# Machine-learning estimates

crystal; symmetry; case; method; remark; result
glassy Ag0.34Se0.24Te0.24Ge0.18; -; -; ML-r2SCAN+rVV10; a learned potential made the glass; density 6.46 g/cc
CoLiO2; P21/m, No. 11; -; ML-hybrid DFT (HSE06); -; optical dielectric constant 4.93
CuRh5S8; F-43m; -; ML-DFT (r2SCAN); without LO-TO splitting; highest-frequency Γ mode without LO–TO splitting 393 cm^-1
crystalline Ti3Cu on amorphous HfO2; -; -; ML-DFT (r2SCAN); "a learned potential made the glass; this method failed a lab check"; effective work function 3.66 eV
Sm2GeO5; C2/c, No. 15; -; ML-DFT (r2SCAN); -; me* 0.49 m₀
PdSi2P3; Imm2, No. 44; -; ML-DFT (r2SCAN); without LO-TO splitting; highest-frequency Γ mode without LO–TO splitting 526 cm^-1
YGa3N4; P-43m; Y vacancy; ML-hybrid DFT (HSE06); further charges may be stable; trap level Et − Ev (0/-) 1.86 eV
Y3Si5–gallium nitride (000-1) interface; -; -; ML-DFT (r2SCAN); -; interfacial energy 0.26 J/m^2
amorphous SiO2/HfO2 interface modified by an oxide layer of 75 at.% Ba and 25 at.% Sr on a cation basis; -; -; ML-DFT (r2SCAN); "a learned potential made the glass; this method failed a lab check; the HfO2 is largely crystalline"; Vth shift -1.325 V
CaTiO3/Sr0.5Ca0.5HfO3 on GdScO3(001); -; -; an ML model of a dielectric-dependent hybrid + spin-orbit coupling; this method failed a lab check; conduction-band offset (second layer minus the first layer) 2.16 eV
Rb3MnFe2O10H4; C2/m, No. 12; -; ML-hybrid DFT (HSE06); -; predicted electronic band gap 2.33 eV
BaPa2O6; Immm; (031) surface; ML-DFT (r2SCAN); -; ionization energy 5.94 eV
RuS2; Pa-3, No. 205; Br incorporated on the S sublattice (BrS), at the chemical potential limit most favorable to the defect; ML-r2SCAN with HSE06 band edges; further charges may be stable; E_form (EF at midgap) 1.46 eV
rhodium (111)–lanthanum indate (100) interface; -; -; ML-r2SCAN+rVV10 with HSE06 band edges; -; electron injection barrier 1.84 eV
Y3Mn3Co14Ge4Pd2; P1, No. 1; -; ML-DFT (r2SCAN); -; plasma energy 2.29 eV
Y4Cd3F18; I-43m; -; ML-optB86b-vdW; -; predicted electronic band gap 4.78 eV